Machine-learning estimates for known or invented materials.

Calculations on intermetallic NbNi₂Sn₂ (F4̄3m) with ML-DFT (r2SCAN) yield a formation enthalpy of -0.15 eV/atom.